## Y₃Co₂Sn₃ (Cmcm)
ML-r2SCAN results
absorption of a small sphere in water (400 to 700 nm): 16 μm²/μm³

## Ta₃Ni₇Sb₂ (P4̄m2)
ML-r2SCAN results
absorption of a small sphere in water (400 to 700 nm): 11 μm²/μm³

## SrYB2P2Ru6 (P6/mmm)
ML-r2SCAN results
absorption of a small sphere in water (400 to 700 nm): 15 μm²/μm³

## LiTaPd₁₄ (P4/mmm)
ML-r2SCAN results
absorption of a small sphere in water (400 to 700 nm): 14 μm²/μm³

## CaIn₃As₂ (C2/c)
ML-r2SCAN+rVV10 results
absorption of a small sphere in water (400 to 700 nm): 11 μm²/μm³

## Zr₂Rh₃Sc₄ (C2/m)
ML-r2SCAN results
absorption of a small sphere in water (400 to 700 nm): 16 μm²/μm³

## Mg₂IrNi (Fm3̄m)
ML-r2SCAN results
absorption of a small sphere in water (400 to 700 nm): 23 μm²/μm³

## RhCu₂Ag₅ (I4/mmm)
ML-r2SCAN results
absorption of a small sphere in water (400 to 700 nm): 21 μm²/μm³

## La2Pd6SiB (R-3m)
ML-r2SCAN results
absorption of a small sphere in water (400 to 700 nm): 19 μm²/μm³

## La₁₅Al₁₀Ga₂₁Pd₁₄ (Cmmm)
ML-r2SCAN results
absorption of a small sphere in water (400 to 700 nm): 16 μm²/μm³

## Co₃CuAl₃Ni₂ (P6̄2m)
ML-r2SCAN results
absorption of a small sphere in water (400 to 700 nm): 18 μm²/μm³

## TiTaMo₆ (Amm2)
ML-r2SCAN results
absorption of a small sphere in water (400 to 700 nm): 10 μm²/μm³

## Pt₂MgAg₃ (P6₃/mmc)
ML-r2SCAN results
absorption of a small sphere in water (400 to 700 nm): 24 μm²/μm³

## Co₂CrGa (P4/m)
ML-r2SCAN results
absorption of a small sphere in water (400 to 700 nm): 8.8 μm²/μm³

## La₂ScRh₃Sb₄ (P4̄m2)
ML-r2SCAN results
absorption of a small sphere in water (400 to 700 nm): 15 μm²/μm³

## Hf₉FeCu₄Ni₂Mo₂ (P1)
ML-r2SCAN results
absorption of a small sphere in water (400 to 700 nm): 15 μm²/μm³